# Learned estimates of DFT results for known or invented materials (not calculations)

ML-r2SCAN+U predicts that FeCrTeO₆ [#6] has a maximum spin moment within an atomic sphere of 3.96 Bohr magnetons.
ML-r2SCAN predicts that V₉S₈ [#1] has a maximum spin moment within an atomic sphere of 1.83 Bohr magnetons.
ML-r2SCAN predicts that LuV₄Co₅Ni₅Rh [#123] has a maximum spin moment within an atomic sphere of 1.47 Bohr magnetons.
ML-r2SCAN+U predicts that BaSrCu₄V₄O₁₆ [#122] has a maximum spin moment within an atomic sphere of 0.73 Bohr magnetons.
ML-r2SCAN+U gives CuPdP₂O₇ [#5] a maximum spin moment within an atomic sphere of 0.80 Bohr magnetons.
ML-r2SCAN+rVV10 gives La₃Y₃Ir₃Pd₂ [#198] a maximum spin moment within an atomic sphere of 0.17 Bohr magnetons.
ML-r2SCAN gives La₂TaFe₅B₂ [#127] a maximum spin moment within an atomic sphere of 2.15 Bohr magnetons.
ML-r2SCAN gives MnRh₁₄Nb [#2] a maximum spin moment within an atomic sphere of 3.75 Bohr magnetons.
ML-r2SCAN gives Ti3MoN5 [Cmcm] a maximum spin moment within an atomic sphere of 0.49 Bohr magnetons.
ML-r2SCAN predicts that BaMnRhZn₂ [#139] has a maximum spin moment within an atomic sphere of 3.82 Bohr magnetons.
ML-r2SCAN+rVV10 gives Rb12Ba3Zr2Fe2S15 [Pmn21] a maximum spin moment within an atomic sphere of 3.34 Bohr magnetons.
ML-r2SCAN predicts that Zr₂MnRhAs₂ [#72] has a maximum spin moment within an atomic sphere of 3.43 Bohr magnetons.
ML-r2SCAN gives Ti₂CoIr [#123] a maximum spin moment within an atomic sphere of 1.60 Bohr magnetons.
ML-r2SCAN gives Mo₃Ni₂Ir₃ [#71] a maximum spin moment within an atomic sphere of 0.38 Bohr magnetons.
ML-r2SCAN+U gives Na₂MnF₄ [#55] a maximum spin moment within an atomic sphere of 4.19 Bohr magnetons.
ML-r2SCAN+U predicts that Zn₂Fe₃LuO₈ [#166] has a maximum spin moment within an atomic sphere of 4.01 Bohr magnetons.
ML-r2SCAN gives Fe₂Co₂Ir₅ [#123] a maximum spin moment within an atomic sphere of 3.11 Bohr magnetons.
ML-r2SCAN+U predicts that Sn₂Ni₂OF₆ [#227] has a maximum spin moment within an atomic sphere of 1.75 Bohr magnetons.
ML-r2SCAN predicts that LaMnRhPt₂ [#119] has a maximum spin moment within an atomic sphere of 4.01 Bohr magnetons.
ML-r2SCAN predicts that Mo3V4 [I4/mmm] has a maximum spin moment within an atomic sphere of 0.81 Bohr magnetons.
ML-r2SCAN+U predicts that FeCu₅F₁₂ [#2] has a maximum spin moment within an atomic sphere of 3.88 Bohr magnetons.
ML-r2SCAN gives NiPd₁₄Al [#123] a maximum spin moment within an atomic sphere of 1.22 Bohr magnetons.
ML-r2SCAN gives IrMnRh₂ [#139] a maximum spin moment within an atomic sphere of 3.75 Bohr magnetons.
ML-r2SCAN predicts that Nb₃FeRh₄ [#12] has a maximum spin moment within an atomic sphere of 2.77 Bohr magnetons.
ML-r2SCAN gives Lu2MgTi4Ru3Rh2O18 [P1] a maximum spin moment within an atomic sphere of 0.62 Bohr magnetons.
ML-r2SCAN predicts that TiCr₂Ir₃ [#65] has a maximum spin moment within an atomic sphere of 2.78 Bohr magnetons.
ML-r2SCAN gives Sc₄CoBe₃ [#47] a maximum spin moment within an atomic sphere of 1.35 Bohr magnetons.
ML-r2SCAN predicts that Cr₂RhPd₉ [#123] has a maximum spin moment within an atomic sphere of 3.35 Bohr magnetons.
ML-r2SCAN+U predicts that Be₃V₈Cd₈CuO₃₂ [#2] has a maximum spin moment within an atomic sphere of 0.75 Bohr magnetons.
ML-r2SCAN gives MgCrRh₄Pd₂ [#123] a maximum spin moment within an atomic sphere of 2.53 Bohr magnetons.
ML-r2SCAN gives Ba3La4Fe4NiGe8 [I-4m2] a maximum spin moment within an atomic sphere of 2.83 Bohr magnetons.
ML-r2SCAN gives Sr3CrTa3N8 [R-3m] a maximum spin moment within an atomic sphere of 2.36 Bohr magnetons.